- Ni3Ta2S8 [Pbam, orthorhombic], F on the S site (FS): ML-r2SCAN with HSE06 band edges (remark: further charges may be stable) (0/-) charge transition level above the VBM 1.22 eV
- Cr3NiY3Ge2 [P-62m, hexagonal]: ML-r²SCAN compression modulus 87 GPa
- AcP5 [P21/m, monoclinic], Ac vacancy (V_{Ac}) diffusion, ion charge: 3, path: the easiest: ML-r2SCAN on a learned potential's paths diffusion barrier 1.59 eV
- MgSb2Se4(001) surface [Pnma, orthorhombic]: ML-r2SCAN+rVV10 valence band maximum below the vacuum level 5.60 eV
- amorphous Te76Mg24 oxide: ML-r2SCAN+rVV10 (remark: a learned potential made the glass) E-modulus 49.5 GPa
- Sb9Se61S30 glass: ML-r2SCAN with HSE06's shift (remark: a learned potential made the glass; this method failed a lab check) predicted Tauc gap energy E_T 1.52 eV
- Ra2ZnF6 [I4/mmm], (105) surface: ML-r²SCAN valence band maximum below the vacuum level 7.01 eV
- Au(100)/single-layer BiOCl: ML-r2SCAN+rVV10 work of adhesion W_adh for rigid separation 0.40 J m⁻²
- R32 Ni3S2(01-12) on F-43m BN(110): ML-r2SCAN+rVV10 (remark: this method failed a lab check) W_sep 0.92 J m⁻²
- IrSr6Na2 [Fm-3m, cubic]: ML-r2SCAN+rVV10 ΔH_f -0.08 eV/atom
- RbCl(100) [Fm-3m] deposited on C(111) [Fd-3m], coincidence cell 4: ML-r2SCAN+rVV10 with HSE06 band edges ΔE_v (RbCl relative to C) -0.65 eV
- AuSr4(110) surface [Cmce, orthorhombic]: ML-r2SCAN+rVV10 specific surface energy 0.45 J m⁻²
- La6Zn16Cu5Ni4B9Rh12 [Cm]: ML-r²SCAN ω_p 2.56 eV
- La2Au3Ga5 [Ibam]: ML-r²SCAN predicted energy gap 0.00 eV
- TiHf2Ge3O12 [C2/c, monoclinic]: ML-r²SCAN m_e* 7.6 m₀
- CaB [Cmcm, orthorhombic]: ML-r²SCAN resistivity ρ at 300 K 14.6 uOhm cm
- SnNi2Sr2Ge [P-31m, trigonal]: ML-r²SCAN (remark: without LO-TO splitting) highest optical phonon frequency at Γ 245 cm^-1
- SrCd2Sb2 [P-3m1]: ML-HSEsol ε_s 19.2
- Ba3Sc2(PO4)4 [P21/c], Li on Ba's site: ML-r2SCAN with HSE06 band edges (remark: further charges may be stable) (0/-) charge transition level above the VBM 1.60 eV
- Cu3Au(111) deposited on Al-ended LiAlO2(101): ML-r2SCAN+rVV10 (remark: this method failed a lab check) W_sep 1.23 J m⁻²
- VHg3S2F6(11-1) surface [C2/m, monoclinic]: ML-r2SCAN+U specific surface energy 0.25 J m⁻²
- crystalline W3TiN4/amorphous HfO2, with 2 interfacial O atoms per nm²: ML-r²SCAN (remark: a learned potential made the glass) work of adhesion W_ad for rigid separation 3.67 J m⁻²
- ZrSiSe/single-layer MoSe2: ML-r2SCAN+rVV10 work of adhesion W_adh for rigid separation 0.29 J m⁻²
- Ta5Si3 on a c-BN(001) substrate: ML-r2SCAN with HSE06 band edges (remark: this method failed a lab check) Schottky barrier height for electrons 3.10 eV